Surrogate-model predictions

ML-predicted r²SCAN+rVV10 predicts that a Na(110)/GaN(11−20) stack (remark: this method failed its lab check) has a work of separation of 0.96 J/m². ML-predicted r²SCAN+rVV10 gives Ca(001) on ZrO2(111) (baddeleyite structure) (remark: this method failed a lab check: a work of adhesion's change between two substrates) a work of separation of 1.13 J/m². ML-predicted r²SCAN+rVV10 gives Mg2Sn(110) [Fm-3m] on a ScAuSn(100) [F-43m] substrate a work of separation of 1.46 J/m². ML-predicted r²SCAN+rVV10 predicts that a Pt3Sn(111)/RuO2(110) stack (remark: this method has passed no lab check, and failed one on pairs that react) has a work of separation of 1.64 J/m². ML-predicted r²SCAN+rVV10 gives TiAl3(001) [I4/mmm] on a Pd7Se2(10-1) [P2_1/c] substrate a work of separation of 4.06 J/m². ML-predicted r²SCAN+rVV10 gives ScB2(10-11) [P6/mmm] on a BaAl2O4(0001) [P6_322] substrate (remark: this method failed a lab check: work of separation) a work of separation of 2.1 J/m². ML-predicted r²SCAN+rVV10 gives a TiN(001)/V-terminated V2AlC(0001) stack (remark: this method has passed no lab check, and failed one on pairs that react) a work of separation of 3.14 J/m². ML-predicted r²SCAN+rVV10 gives P21/c Co2Al9(001) on P4/nmm TaMoN(001) a work of separation of 2.36 J/m². ML-predicted r²SCAN+rVV10 gives Sc2O2S(0001) [P6_3/mmc] on a Ba2PbO4(001) [I4/mmm] substrate a work of separation of 1.02 J/m². ML-predicted r²SCAN+rVV10 predicts that Y4C5(110) [Pbam] on a PbTi3O7(001) [P2_1/m] substrate (remark: this method failed a lab check: work of separation) has a work of separation of 2.25 J/m². ML-predicted r²SCAN+rVV10 predicts that LiZn(110) [Fd-3m] on a Cu3TaS4(110) [P-43m] substrate (remark: this method failed a lab check: work of separation) has a work of separation of 1.18 J/m². ML-predicted r²SCAN+rVV10 gives AcOCl(001) [P4/nmm] on an AgGaSe2(110) [I-42d] substrate a work of separation of 0.42 J/m². ML-predicted r²SCAN+rVV10 predicts that Pd2Ge(10-10) [P-62m] on a BiO2(11-1) [C2/c] substrate (remark: this method failed a lab check: work of separation) has a work of separation of 1.83 J/m². ML-predicted r²SCAN+rVV10 gives Pm-3m BaMoO3(100) on Pm-3m TbMg(100) a work of separation of 3.13 J/m². ML-predicted r²SCAN+rVV10 predicts that VB2(10-11) [P6/mmm] on a FePt(100) [P4/mmm] substrate has a work of separation of 4.42 J/m². ML-predicted r²SCAN+rVV10 gives LaRh2(100) [Fd-3m] on a TiO2(112) [I4_1/amd] substrate (remark: this method failed a lab check: work of separation) a work of separation of 1.84 J/m². ML-predicted r²SCAN+rVV10 gives I-42d AgGaSe2(101) on Fm-3m PbSe(110) a work of separation of 0.5 J/m². ML-predicted r²SCAN+rVV10 predicts that R3m MoS2(0001) on R-3m CaGa2As2(10-14) has a work of separation of 0.42 J/m². ML-predicted r²SCAN+rVV10 gives Ir2Si(010) [Pnma] on a La(100) [Fm-3m] substrate a work of separation of 3.72 J/m². ML-predicted r²SCAN+rVV10 gives YAg(110) [Pm-3m] on a HfO2(101) [P4_2/nmc] substrate (remark: this method failed a lab check: work of separation) a work of separation of 1.56 J/m². ML-predicted r²SCAN+rVV10 gives ZnSb2O6(100) [P4_2/mnm] on a Ba3In2O6(001) [I4/mmm] substrate a work of separation of 0.7 J/m². ML-predicted r²SCAN+rVV10 gives Pm-3m SrTiO3(100) on I4/mmm Ba2PbO4(110) a work of separation of 1.42 J/m². ML-predicted r²SCAN+rVV10 gives NiTe2(0001) [P-3m1] on an Au(100) [Fm-3m] substrate a work of separation of 1.33 J/m². ML-predicted r²SCAN+rVV10 predicts that Y3Ge5(001) [Fdd2] on a Mo2GaC(0001) [P6_3/mmc] substrate has a work of separation of 3.64 J/m². ML-predicted r²SCAN+rVV10 gives ZrC(100) [Fm-3m] on an YZn(100) [Pm-3m] substrate a work of separation of 2.27 J/m². ML-predicted r²SCAN+rVV10 gives Ti2C(110) [Fd-3m] on a NaHF2(01-12) [R-3m] substrate (remark: this method failed a lab check: work of separation) a work of separation of 1.57 J/m². ML-predicted r²SCAN+rVV10 gives Im-3m V(110) on Im-3m Fe(111) a work of separation of 5.37 J/m². ML-predicted r²SCAN+rVV10 predicts that Ba2ZnAs2(010) [Ibam] on a Li3Sb(110) [Fm-3m] substrate has a work of separation of 0.6 J/m². ML-predicted r²SCAN+rVV10 gives a Pb(111)/MgF2(101) stack (remark: this method failed a lab check: a work of adhesion's change between two substrates) a work of separation of 0.32 J/m². ML-predicted r²SCAN+rVV10 gives YH2(110) [Fm-3m] on a BaMoO4(101) [I4_1/a] substrate (remark: this method failed a lab check: work of separation) a work of separation of 1.26 J/m². ML-predicted r²SCAN+rVV10 gives VB2(10-12) [P6/mmm] on a SmRh(100) [Pm-3m] substrate a work of separation of 4.35 J/m². ML-predicted r²SCAN+rVV10 predicts that RuAs2(101) [Pnnm] on a SrTiO3(100) [Pm-3m] substrate has a work of separation of 1.02 J/m².